Surrogate-model predictions

- α-Al2O3, Sr on the Al sublattice directly beside one N atom in an interstitial position: ML-HSE06 association energy for Sr_Al(+1) + N_i(+2) → Sr_Al–N_i(+3) 0.6 eV
- bulk 2H-WS2, 1NN complex of the La-on-W substitution with F at an interstitial site: ML-predicted HSE06 charge-conserving binding energy for La_W(0) + F_i(-1) → La_W–F_i(-1) 0.79 eV
- 2H-MoS2, nearest-neighbor pair of W replacing a Mo atom and a Be_Mo substitution: ML-HSE06 binding energy (positive if they attract) (Be_Mo(-2) + W_Mo(0) → Be_Mo–W_Mo(-2)) -0.1 eV
- quartz-type GeO2, substitutional Cu on the Ge sublattice paired with a Te atom occupying an O site: ML-HSE06 defect-pair binding energy for Cu_Ge(-3) + Te_O(0) → Cu_Ge–Te_O(-3) 1.23 eV
- wurtzite AlN, Si on N's site next to Zr on Al's site: ML-estimated HSE06 defect-pair binding energy for Si_N(-1) + Zr_Al(+1) → Si_N–Zr_Al(0) 1.03 eV
- HfSiO4 (space group I41/amd), first-neighbour pair formed by Be occupying one Si site and P on the Si sublattice: ML-predicted HSE06 binding energy (attraction positive) for Be_Si(-2) + P_Si(-1) → Be_Si–P_Si(-3) -0.39 eV
- zinc-blende gallium monophosphide (space group No. 216), vanadium in an interstitial position adjacent to vanadium in an interstitial position: surrogate HSE06 hybrid DFT E_bind for (vanadiumᵢ-vanadiumᵢ)⁰ from vanadiumᵢ⁰ + vanadiumᵢ⁰ (isolated defects minus complex) 1.21 eV
- monoclinic HfO2, nearest-neighbour configuration of Nb at a site normally held by Hf and Ti occupying one Hf site: ML-estimated HSE06 binding energy (positive if they attract) (Nb_Hf(-1) + Ti_Hf(-2) → Nb_Hf–Ti_Hf(-3)) -0.35 eV
- 4H-SiC (space group P63mc), complex of Na substituting for Si and S at a C site: ML-estimated HSE06 fixed-charge binding energy (q = +1) 2.11 eV
- zinc-blende InP, complex of a single Te atom replacing P and the C-on-P substitution at nearest-neighbour separation: ML-estimated HSE06 defect-pair binding energy for C_P(-1) + Te_P(+1) → C_P–Te_P(0) 0.39 eV
- wurtzite GaN, C on N's site next to Y on Ga's site: estimated HSE06 association energy for C_N(+3) + Y_Ga(0) → C_N–Y_Ga(+3) 0.8 eV
- rock-salt MgO, Ni_Mg-V_O pair: ML-predicted HSE06 complex binding energy, Ni_Mg(0) + v_O(+1) → Ni_Mg–v_O(+1) 0.43 eV
- diamond cubic Si (space group Fd-3m), nearest-neighbour pair of the Ni_i defect and the Pt-on-Si substitution: ML-HSE06 neutral binding energy 0.53 eV
- C-type Sc2O3, substitutional Mg on the Sc site and one Ga atom in place of a host Sc atom on neighbouring sites: ML-HSE06 binding energy associated with Ga_Sc(0) + Mg_Sc(+1) → Ga_Sc–Mg_Sc(+1) 0.44 eV
- bixbyite In2O3, S occupying one O site with substitutional In on the O site as its nearest neighbour: ML-HSE06 binding energy (attraction positive) for In_O(-1) + S_O(0) → In_O–S_O(-1) 0.9 eV
- monoclinic ZrO2, Cl interstitial beside Na substituting for Zr: ML-estimated HSE06 binding energy (positive if they attract) (between neutral defects) 3.7 eV